Estimates for ideal, clean interfaces

{"compound": "orthorhombic HfSi2(010)/trigonal Ti3O(10-11) stack", "method": "estimated r2SCAN+rVV10", "work of separation W_sep [J/m^2]": 4.4}
{"compound": "Pca21 PtGeSe(010) on F-43m InP(100)", "method": "estimated r2SCAN+rVV10", "work of separation W_sep [J/m^2]": 0.8}
{"compound": "tetragonal Ti2N(110)/rhombohedral TlBiS2(0001) stack", "method": "estimated r2SCAN+rVV10", "remark": "this method failed a lab check: work of separation", "work of separation W_sep [J/m^2]": 1.8}
{"compound": "Ca(111) on LiAlO2(100) (γ-LiAlO2 structure)", "method": "estimated r2SCAN+rVV10", "remark": "this method failed a lab check: a work of adhesion's change between two substrates", "work of separation W_sep [J/m^2]": 0.4}
{"compound": "rhombohedral KYS2(0001)/rhombohedral NaErS2(0001) stack", "method": "estimated r2SCAN+rVV10", "work of separation W_sep [J/m^2]": 1.4}
{"compound": "film of W(110) on rock salt-type KBr(110)", "method": "estimated r2SCAN+rVV10", "remark": "this method failed a lab check: a work of adhesion's change between two substrates", "work of separation W_sep [J/m^2]": 0.6}
{"compound": "rhombohedral KLaS2(10-14)/cubic SnF3(100) stack", "method": "estimated r2SCAN+rVV10", "work of separation W_sep [J/m^2]": 0.6}
{"compound": "tetragonal Mo5Si3(101)/orthorhombic PbO(100) stack", "method": "estimated r2SCAN+rVV10", "remark": "this method failed a lab check: work of separation", "work of separation W_sep [J/m^2]": 1}
{"compound": "cubic CeO2(111)/monoclinic BiO2(111) stack", "method": "estimated r2SCAN+rVV10", "work of separation W_sep [J/m^2]": 1.7}
{"compound": "Pm-3m CoAl(100) on Pnma GaO2H(100)", "method": "estimated r2SCAN+rVV10", "remark": "this method failed a lab check: work of separation", "work of separation W_sep [J/m^2]": 1.4}
{"compound": "orthorhombic Cu2GeTe3(121)/cubic ScRh3(111) stack", "method": "estimated r2SCAN+rVV10", "work of separation W_sep [J/m^2]": 2.7}
{"compound": "cubic PbSe(110)/cubic Ag2O(100) stack", "method": "estimated r2SCAN+rVV10", "work of separation W_sep [J/m^2]": 1.2}
{"compound": "trigonal AlPO4(0001)/trigonal HfS2(0001) stack", "method": "estimated r2SCAN+rVV10", "work of separation W_sep [J/m^2]": 0.2}
{"compound": "Cmcm VB(010) on P63/mmc ZrNi3(10-10)", "method": "estimated r2SCAN+rVV10", "work of separation W_sep [J/m^2]": 5.1}
{"compound": "tetragonal ScVO4(110)/orthorhombic SrSi6N8(100) stack", "method": "estimated r2SCAN+rVV10", "work of separation W_sep [J/m^2]": 2.2}
{"compound": "Cmcm Fe3Al2Si4(001) on I4/m Nb4N5(100)", "method": "estimated r2SCAN+rVV10", "work of separation W_sep [J/m^2]": 2.7}
{"compound": "Fm-3m NbC(100) on P21/c Pt5Se4(001)", "method": "estimated r2SCAN+rVV10", "work of separation W_sep [J/m^2]": 1.4}
{"compound": "hexagonal NbSe2(0001)/rhombohedral InBO3(10-14) stack", "method": "estimated r2SCAN+rVV10", "remark": "this method failed a lab check: work of separation", "work of separation W_sep [J/m^2]": 0.4}
{"compound": "film of Pb(001) on rutile-type SnO2(100)", "method": "estimated r2SCAN+rVV10", "remark": "this method failed a lab check: a work of adhesion's change between two substrates", "work of separation W_sep [J/m^2]": 0.7}
{"compound": "hexagonal Ru(10-10)/tetragonal TaRu(110) stack", "method": "estimated r2SCAN+rVV10", "work of separation W_sep [J/m^2]": 5.8}
{"compound": "R-3m SrSn2As2(0001) on R-3 Pd20Te7(11-20)", "method": "estimated r2SCAN+rVV10", "work of separation W_sep [J/m^2]": 1.2}
{"compound": "cubic ErMg(110)/orthorhombic Pd3Te2(010) stack", "method": "estimated r2SCAN+rVV10", "work of separation W_sep [J/m^2]": 3}
{"compound": "cubic DyH2(111)/cubic CaO(100) stack", "method": "estimated r2SCAN+rVV10", "remark": "this method failed a lab check: work of separation", "work of separation W_sep [J/m^2]": 0.6}
{"compound": "cubic C(100)/rhombohedral InBO3(10-14) stack", "method": "estimated r2SCAN+rVV10", "work of separation W_sep [J/m^2]": 1.9}
{"compound": "R-3m Ti8C5(01-12) on P4/mmm FeNi(101)", "method": "estimated r2SCAN+rVV10", "work of separation W_sep [J/m^2]": 3.5}
{"compound": "tetragonal Mn2Au(103)/hexagonal Zr(0001) stack", "method": "estimated r2SCAN+rVV10", "work of separation W_sep [J/m^2]": 3.4}
{"compound": "cubic SrMg(100)/tetragonal V8N(100) stack", "method": "estimated r2SCAN+rVV10", "work of separation W_sep [J/m^2]": 2.5}
{"compound": "tetragonal CoPt(101)/cubic Cu2O(111) stack", "method": "estimated r2SCAN+rVV10", "remark": "this method failed a lab check: work of separation", "work of separation W_sep [J/m^2]": 2.1}
{"compound": "Pm-3m CoAl(110) on P63/mmc WSe2(0001)", "method": "estimated r2SCAN+rVV10", "remark": "this method failed a lab check: work of separation", "work of separation W_sep [J/m^2]": 0.9}
{"compound": "cubic Pd(111)/tetragonal TiAl3(101) stack", "method": "estimated r2SCAN+rVV10", "work of separation W_sep [J/m^2]": 4.6}
{"compound": "trigonal Ni2In3(0001)/cubic PbF2(111) stack", "method": "estimated r2SCAN+rVV10", "remark": "this method failed a lab check: work of separation", "work of separation W_sep [J/m^2]": 0.6}
{"compound": "cubic YH2(111)/orthorhombic Au2O3(100) stack", "method": "estimated r2SCAN+rVV10", "remark": "this method failed a lab check: work of separation", "work of separation W_sep [J/m^2]": 5.5}